Formula, Space group, Theory, Heat of formation [eV atom⁻¹]
TiV3C2O, #59, ML-r2SCAN, -1.18
Sr2PtCa7, #115, ML-r2SCAN, -0.21
TaCoBi7Pt3, #10, ML-r2SCAN+rVV10, -0.15
PbCo2B6O12, #164, ML-r2SCAN+U, -2.27
CoSb(PO4)2, #11, ML-r2SCAN+U, -2.02
CsNa5F6, #12, ML-r2SCAN, -2.89
MoTcBr7, P1, ML-r2SCAN+rVV10, -0.62
KTlIn2TeSe3, #15, ML-r2SCAN+rVV10, -0.80
EuNi9In2, #111, ML-r2SCAN, -0.13
LaBiSiO4S, #14, ML-r2SCAN, -2.58
MoRh2Cu, #12, ML-r2SCAN, -0.11
LaPdF7, #14, ML-r2SCAN, -2.81
Ag16AlB15Te32, #82, ML-r2SCAN, 0.05
CaSc2IrTe6, #36, ML-HSE06, -1.10
K2Ca30Pr3Sc9Sb28, Cmm2, ML-r2SCAN+rVV10, -1.12
SrLaZrMnAs2, #2, ML-r2SCAN+rVV10, -1.05